Machine-learning estimates, not calculations

Task: estimate the ML-estimated HSE06 result for Te on Si's site next to interstitial vanadium (V, which isn't a vacancy) in diamond cubic Si in Fd-3m.
Answer: E_bind for Te(Si)⁺ + vanadium(i)⁺ ⇌ (Te(Si)–vanadium(i))²⁺ (energy cost of separating the pair) 0.34 eV

Task: estimate the ML-estimated HSE06 result for a complex of Mg substituting for Al and interstitial Na at nearest-neighbour separation in wurtzite AlN.
Answer: complex binding energy with E_F at mid-gap 0.78 eV

Task: estimate the estimated HSE06 result for Fe interstitial carrying total charge 0 in HfO2 in Pca21 (polar orthorhombic).
Answer: activation energy for migration 1.45 eV

Q: What does surrogate r2SCAN give for Hf(Be) diffusing via V(Be), q = 0 in BeO in P63mc (wurtzite)?
A: The hopping barrier for long-range diffusion is 2.45 eV.

Q: What does surrogate HSE06 give for the Cu_Zr-Si_Zr pair in monoclinic ZrO2?
A: The binding energy of the -2 complex is 0.9 eV.

Task: estimate the ML-predicted HSE06 result for a complex of C in place of one Si atom and Mg substituting for Si in beta-Si3N4 in P63/m.
Answer: energy released by the reaction C_Si(-2) + Mg_Si(-2) → C_Si–Mg_Si(-4) -1.02 eV

Q: What does surrogate r2SCAN give for Zr migration by the vacancy mechanism in CdTe in F-43m (zinc-blende, on Cd's site, paired with a vacancy of Cd, charge -2)?
A: The hopping barrier for long-range diffusion is 1.36 eV.

Q: What does ML-predicted HSE06 give for B on Si's site next to Ge on Si's site in 3C-SiC (remark: shallow levels aren't counted)?
A: The transition level above valence band (0/-1) is 0.4 eV.

Q: What does surrogate r2SCAN give for Ge(i) [+2] in bixbyite In2O3?
A: The rate-limiting migration barrier is 1.27 eV.

Q: What does surrogate hybrid DFT (HSE06) give for a complex of a B substitutional and a vanadium substitutional in C in Fd-3m?
A: The E_b (p-type limit, E_F = E_v, positive means attraction) is 1.79 eV.

Task: estimate the ML-HSE06 result for a vacancy of O next to interstitial Fe in cuprite Cu2O (remark: shallow levels aren't counted).
Answer: transition level above valence band (+2/+1) 0.66 eV

Task: estimate the ML-estimated HSE06 result for a nearest-neighbor pair of Te substituting for O and Hf at an Al site in alpha-Al2O3 in R-3c.
Answer: binding energy of the pair in charge state +3 -0.25 eV